Neural-network predictions for real and hypothetical materials:

When the (110) face of TbGeSe₃ (space group #14) is calculated with ML-DFT-r2SCAN, the surface energy σ is 0.40 J m⁻².

We ran ML-r2SCAN+rVV10 on TaAsS (space group #29) and found that its enthalpy of formation is -0.76 eV per atom.

When the (10-17) surface of RbScTe2 (space group R-3m) is calculated with ML-DFT-r2SCAN, the surface energy σ is 0.30 J m⁻².

When the Ti₃AlC₂/InAlP₂ (001) metal-semiconductor junction is calculated with ML-DFT-r2SCAN, the specific interface energy γi is -0.78 J m⁻².

We ran ML-r2SCAN+rVV10 with HSE06 band edges on a neodymium-on-cadmium substitution in Zn₂CdMg₂Te₅ (space group #119) (remark: further charges may be stable; 4f levels left out) and found that its donor level (+/0) above Ev is 2.16 eV.

We ran ML-DFT-r2SCAN on Zn₄Nb₃Er₆Si₂ (space group #8) and found that its electrical resistivity at 300 K is 134 uOhm cm.

We ran ML-DFT-HSE06 on CdZn₂SiTeSe₃ (space group #8) and found that its electronic part of the relative permittivity (εel) is 6.97.

We ran an ML model of the study of a defect (r2SCAN, against HSE06's band edges) on a nitrogen-on-tellurium substitution in tellurium dioxide (space group #92) (remark: further charges may be stable) and found that its defect formation energy E_f (EF at midgap, most favorable chemical potentials) is 3.39 eV.

We ran ML-r2SCAN+rVV10 on amorphous In65Zr22Sr13 oxide (remark: a learned potential made the glass) and found that its formation energy per atom (E_form) is -2.40 eV per atom.

When As-Sb-Se-Te glass (24 at.% Sb, 24 at.% Se and 17 at.% Te, balance As) is calculated with ML-DFT-HSE06 (remark: a learned potential made the glass), the estimated bandgap without tail states is 1.54 eV.

We ran ML-DFT-r2SCAN on IrFeSi (space group #62) and found that its electrical resistivity at 300 K is 54 uOhm cm.

We ran ML-r2SCAN+rVV10 with HSE06 band edges on PbZrO₃ (001) with a MgSb₂O₆ (001) overlayer and found that its valence band offset Ev(MgSb₂O₆) − Ev(PbZrO₃) is -1.00 eV.

We ran ML-HSE06, on the structure from r2SCAN+U on AgCuSO₄F (space group #15) and found that its optical dielectric constant ε∞ calculated with HSE06 is 3.06.

When Fe₄Mn₃As₆O₂₄ (space group #2) is calculated with ML-DFT-HSE06, the electronic part of the relative permittivity (εel) is 3.70.

When amorphous Al67Hf17Bi16 oxide is calculated with ML-r2SCAN with HSE06's shift (remark: a learned potential made the glass; this method failed a lab check), the estimated Tauc gap energy ET is 4.43 eV.

When Ca vacancy in CaS3 (space group P-421m) (in the growth that favours it most) is calculated with ML-r2SCAN with HSE06 band edges (remark: further charges may be stable), the energy of defect formation with the Fermi level at the gap centre is 0.27 eV.

We ran an ML model of a dielectric-dependent hybrid + spin-orbit coupling on the junction between β-Al₀.₅In₀.₅GaO₃ and β-(Al₀.₂₅Ga₀.₇₅)₂O₃ on β-AlIn₀.₂₅Ga₀.₇₅O₃(001) (remark: this method failed a lab check) and found that its valence band offset Ev(β-Al₀.₅In₀.₅GaO₃) − Ev(β-Al₀.₅Ga₁.₅O₃) is 0.23 eV.

When GaRhCa (space group #129) is calculated with ML-DFT-r2SCAN, the bulk modulus is 59 GPa.

When amorphous Ti46As5Te18Se31 is calculated with ML-DFT-r2SCAN (remark: a learned potential made the glass), the zero-frequency dielectric constant is 20.1.

We ran ML-r2SCAN+rVV10 on the (10-14) face of SnY₂ (space group #166) and found that its WF is 3.50 eV.

We ran ML-DFT-r2SCAN on SnTlHF₆ (space group #1) and found that its hole effective mass mh* is 2.87 m₀.

We ran ML-DFT-r2SCAN on the (010) face of ZnSr₂O₃ (space group #36) and found that its ionization potential (IP) is 3.48 eV.

When the (11-2) face of OsRb₄O₄ (space group #12) is calculated with ML-DFT-r2SCAN, the ionization potential (IP) is 1.98 eV.

When Na₂GeH₂F₈ (space group #12) is calculated with ML-DFT-r2SCAN, the hole effective mass mh* is 13.9 m₀.